The following values are all machine-learning estimates of the named functional's results, rather than calculations or measurements. Some random noise has been added.

Density functional theory with ML-HSE06 puts the pair binding energy (neutral charge states, negative if unbound) for a defect pair in HfO2 (Pca21) with substitutional B on the Hf site next to substitutional In on the Hf site at about 0.4 eV.
Checked the ML-HSE06 binding energy (drop in energy from two distant neutral defects to one neutral pair) for Cd substituting for Zn and an empty Zn lattice site in adjacent positions in the ZnO (P63mc) lattice and got 0.37 eV.
For the 1NN complex of Pd at a site normally held by Al with a single Fe interstitial in AlN (P63mc), the ML-HSE06 pairing energy (isolated neutral defects minus neutral pair, positive if bound) is 2.39 eV.
System: litharge-type SnO containing a single Mn interstitial and interstitial C as nearest neighbours; functional: ML-HSE06; pair stabilization energy (energy saved by combining two neutral defects into a neutral complex): about 1.7 eV.
In this work, the pair dissociation energy (energy needed to split the neutral pair into isolated neutral defects) for a single Cr interstitial in the first coordination shell of Y on the Zn sublattice in ZnS at the ML-HSE06 level is about 0.4 eV.
Method: ML-HSE06; property: pair binding energy (energy of the isolated neutral defects minus that of the neutral pair); structure: a single P atom replacing S and Bi substituting for S on neighbouring sites in monolayer WS2; value: 0.98 eV.
We consider the Ru_i defect and Ga on the In sublattice side by side in InP (remark: all defects neutral), for which the ML-HSE06 binding energy is about 0.7 eV.
Next is the first-neighbour pair formed by the W interstitial and the Ta_i defect in BN (F-43m), where ML-HSE06 puts the neutral complex binding energy at 3.91 eV.
ML-HSE06 pair stabilization energy (energy saved by combining two neutral defects into a neutral complex) for the Ti-on-Ga substitution next to the O monovacancy in crystalline InGaZnO4, with Ga and Zn ordered in rows: -0.25 eV.
The binding energy (cost of moving the two defects far apart, all species neutral) that ML-HSE06 assigns to a defect pair in zircon, ZrSiO4 with an extra Hf atom between lattice sites next to the Re_Zr substitutional defect is about 6.77 eV.
The table lists the ML-HSE06 neutral binding energy (referenced to the two isolated neutral defects, positive if pairing is favoured) for the nearest-neighbour configuration of the S_O substitutional defect and the Si_O substitutional defect in LaAlO3 (R-3c) as 0.99 eV.
Density functional theory with ML-HSE06 puts the binding energy for a complex of a vacancy left by a missing O atom and W at a site normally held by Ge at nearest-neighbour separation in rutile GeO2 (remark: all defects neutral) at 1.29 eV.
For one Sc atom in place of a host Ge atom with an extra B atom between lattice sites as its nearest neighbour in GeO2 (P3121), the neutral-state binding energy expected from ML-HSE06 is 5.93 eV.
